Machine-learning estimates for known or invented materials.

When SnS₂ monolayer on a Ni (111) electrode is calculated with ML-r²SCAN+rVV10, the work per unit area to rigidly separate the interface is 2.83 J/m^2.
We ran ML-r²SCAN+rVV10 on NiIn15Cr8P8 (C2) and found that its predicted VBM–CBM gap is 0.00 eV.
We ran ML-DFT-r2SCAN on Cd2SeI2 (Cmc21) and found that its average LTC at 300 K excluding isotope scattering, from r2SCAN Boltzmann transport calculations is 0.59 W m-1 K-1.
We ran an ML model of the study of adsorption in HSE06 (starting from r²SCAN's structures) on the (201) surface of Co5Rh2 (C2/c) and found that its F adsorption energy (HSE06) is -0.43 eV.
We ran ML-r²SCAN+rVV10 on tetragonal La₄Y₂Ga₃Bi₃P₃ (#123) and found that its ωp is 3.44 eV.
When the interface of β-Al₀.₇₅In₀.₂₅GaO₃ with β-Al₁.₂₅In₀.₂₅Ga₀.₅O₃, (001) orientation, at the in-plane lattice constant of β-AlGaO₃ is calculated with an ML model of a dielectric-dependent hybrid+SOC (remark: this method failed a lab check), the hole barrier from β-Al₀.₇₅In₀.₂₅GaO₃ into β-Al₁.₂₅In₀.₂₅Ga₀.₅O₃ is 0.19 eV.
When monoclinic CuMnSbSe₄ (#15) is calculated with ML-DFT-r2SCAN, the G-modulus is 22.0 GPa.
When monoclinic Ba₂HfZrSn₂Ge₄S₁₂ (#8) is calculated with ML-r²SCAN+rVV10, the hole effective mass is 0.82 m_0.
When the interface of In₀.₃₁₂₅Al₀.₅Ga₀.₁₈₇₅As with Al₀.₈₁₂₅Ga₀.₁₈₇₅As₀.₅P₀.₅, (001) orientation, at the in-plane lattice constant of InP is calculated with ML-HSE06+SOC (remark: this method failed a lab check), the electron barrier from In₀.₃₁₂₅Al₀.₅Ga₀.₁₈₇₅As into Al₀.₈₁₂₅Ga₀.₁₈₇₅As₀.₅P₀.₅ is -0.08 eV.
When interstitial H in Cd4BeSe5 (I-4) (in the growth that favours it most) is calculated with ML-r²SCAN+rVV10 with HSE06 band edges (remark: further charges may be stable), the defect formation energy at mid-gap is 1.63 eV.
When an AgGaS₂ (101) [I4̄2d]/TaBO₄ (110) [I4₁/amd] junction is calculated with ML-r²SCAN+rVV10 with HSE06 band edges, the hole barrier from AgGaS₂ into TaBO₄ is 3.40 eV.
We ran ML-PBE0 on CdGaSbO5 (C2/c) and found that its heat of formation is -1.55 eV atom⁻¹.